# Learned estimates of DFT results (not calculations)

amorphous Sn38Ga36Zn15Al11 oxide | ML-r²SCAN+rVV10 (remark: a learned potential made the glass) | formation energy per atom: -2.0 eV per atom
crystalline W3Lu/HfO2 | ML-r²SCAN (remark: a learned potential made the glass) | work of separation with slabs frozen at the interface geometry: 3.8 J/m²
EuAl2ZnSbF8 in Cc, temperature: 300 K | ML-r²SCAN | lattice thermal conductivity κ_pure of isotopically pure material: 1.1 W/m-K
Y2B4Pb8S2O23 in P21/c | ML-r²SCAN | m_e*: 0.8 m0
cubic PbF2(111)/tetragonal CuGaS2(110) stack | ML-r²SCAN+rVV10 with HSE06 band edges | VBM of the film relative to the substrate: -2.5 eV
Mn4Fe2Ni9 in P-6m2 | ML-r²SCAN | formation energy: -0.1 eV per atom
TlAsTeO6 in Imma | ML-r²SCAN+rVV10 | shear elastic modulus: 88 GPa
amorphous Hf47Ge53 | ML-r²SCAN+rVV10 (remark: a learned potential made the glass) | mass density (ρ): 10.7 g cm⁻³
ZnP2O6 in P-31m | ML-r²SCAN | formation energy: -2.1 eV per atom
CeNiPb in Pnma | ML-r²SCAN | formation energy: -0.4 eV per atom
SrPtZnSi2 in I-4m2 | ML-r²SCAN | shear elastic modulus: 56 GPa
(10-10) Re2C surface in P63/mmc | ML-r²SCAN+rVV10 | surface energy: 3.8 J/m²
ReFe3B2 in P6422 | ML-r²SCAN | estimated energy band gap: 0.0 eV
(0001) Zr2PdZn6 surface in P-3m1 | ML-RPBE | OH adsorption energy using the revised PBE functional of Hammer, Hansen and Nørskov: -0.5 eV
a-ZnO–Ta2O5–SiO2 (59.8 mol% ZnO, 22 mol% Ta2O5, 18.3 mol% SiO2) | ML-r²SCAN+rVV10 (remark: a learned potential made the glass) | Young's modulus E: 88 GPa
BaAu4As3 in P4/mmm | ML-r²SCAN | formation energy: -0.3 eV per atom
BaB2S2Se2 in Cccm | ML-r²SCAN and r²SCAN+rVV10 | low-frequency dielectric constant: 8
(01-12) TiKO3 surface in R-3 | ML-RPBE | DFT (RPBE) adsorption energy for H*: -0.7 eV
Mn7FeAl6O14 in P-31c | ML-HSE06 | estimated energy band gap: 2.3 eV
Rb2Nb3F9 in C2/m, at 300 K | ML-r²SCAN | lattice thermal conductivity κ_pure of isotopically pure material: 1.0 W/m-K
NaSc2Br8 in C2/m | ML-r²SCAN+U+rVV10 | estimated energy band gap: 0.7 eV
a-S51Te27Sb13Ga9 | ML-r²SCAN+D3 (remark: a learned potential made the glass) | formation energy per atom: -0.2 eV per atom
V3Mo4IrS16 in P-1 | ML-r²SCAN+rVV10 | effective mass (holes): 1.8 m0
H-terminated diamond(001) with an AuGa overlayer | ML-r²SCAN | interfacial energy γ: 0.9 J/m²
SrTiO3 in Pnma, Ti self-interstitial (Ti_i) | ML-r²SCAN with HSE06 band edges (remark: further charges may be stable) | transition level ε(+/0) measured from the VBM: 3.6 eV
a-S47Te40Ge13 | ML-r²SCAN with HSE06's shift (remark: a learned potential made the glass; this method failed a lab check) | estimated Tauc gap: 0.9 eV
InP in F-43m, Sn incorporated on the In sublattice (Sn_In) | ML-r²SCAN+rVV10 with HSE06 band edges (remark: further charges may be stable) | transition level ε(+/0) measured from the VBM: 1.4 eV
a-Se47Bi39Sb14 | ML-r²SCAN with HSE06's shift (remark: a learned potential made the glass; this method failed a lab check) | estimated Tauc gap: 1.1 eV
ML GaSe supported on Y(10-10) | ML-r²SCAN+rVV10 | unrelaxed interfacial cleavage energy: 5.5 J/m²
(100) Na3CrV2Te6 surface in C2/m | ML-r²SCAN+rVV10 | vacuum work function: 4.3 eV
Im-3m W(110) on C2/m Ga4GeO8(20-1) | ML-r²SCAN+rVV10 with HSE06 band edges (remark: this method failed a lab check) | φ_Bn: 0.4 eV
amorphous Lu74Ge26 alloy | ML-r²SCAN+rVV10 (remark: a learned potential made the glass) | mass density (ρ): 10.7 g cm⁻³